According to ML-r²SCAN with HSE06 band edges, the lithium vacancy in Cs2LiIrC6N6 (space group Fm-3m, cubic) (remark: further charges may be stable) has a transition level above valence band (0/-1) of 1.65 eV.

At the ML-r²SCAN+rVV10 with HSE06 band edges level, a tellurium antisite on the chlorine site in InTeCl (indium telluride chloride) (space group Pnnm, orthorhombic) (remark: further charges may be stable) shows a transition level above valence band (0/-1) of 1.44 eV.

At the ML-r²SCAN with HSE06 band edges level, a strontium antisite on the phosphorus site in Sr3GaP3 (strontium gallium phosphide) (space group Cmce, orthorhombic) (remark: further charges may be stable) shows a transition level above valence band (0/-1) of 1.30 eV.

According to ML-HSE06 hybrid DFT, N on O's site in AuAsO4 (space group C2/c) (remark: further charges may be stable) has a transition level above valence band (0/-1) of 2.81 eV.

According to ML-HSE06 hybrid DFT, iron replacing strontium in Sr2SiO4 (strontium orthosilicate) (space group P21/c, monoclinic) (remark: further charges may be stable) has a transition level above valence band (0/-1) of 4.31 eV.

According to ML-HSE06 hybrid DFT, a radium antisite on the fluorine site in RaSc2F8 (radium scandium fluoride) (space group C2/m, monoclinic) (remark: further charges may be stable) has a transition level above valence band (0/-1) of 7.56 eV.

At the ML-HSE06 hybrid DFT level, phosphorus replacing oxygen in Cd2OSe (space group I-42d, tetragonal) (remark: further charges may be stable) shows a transition level above valence band (0/-1) of 0.87 eV.

According to ML-r²SCAN with HSE06 band edges, sulfur replacing arsenic in BeSiAsP (space group Cc, monoclinic) (remark: further charges may be stable) has a transition level above valence band (0/-1) of 1.87 eV.

At the ML-HSE06 hybrid DFT level, the tantalum vacancy in ordered Ag3Ta0.5Nb0.5Se4 (space group F-43m, cubic) (remark: further charges may be stable) shows a transition level above valence band (0/-1) of 0.93 eV.

At the ML-r²SCAN with HSE06 band edges level, Cu on Be's site in BaBe(CO3)F2 (space group P63/m) (remark: further charges may be stable) shows a transition level above valence band (0/-1) of 4.22 eV.

At the ML-HSE06 hybrid DFT level, a phosphorus antisite on the selenium site in In4CdP4Se (space group R3m, rhombohedral) (remark: further charges may be stable) shows a transition level above valence band (0/-1) of 0.05 eV.

According to ML-DD-RSH-CAM, a gold antisite on the zinc site in AuZn3GaS5 (gold zinc gallium sulfide) (space group P1, triclinic) (remark: further charges may be stable) has a transition level above valence band (0/-1) of 1.08 eV.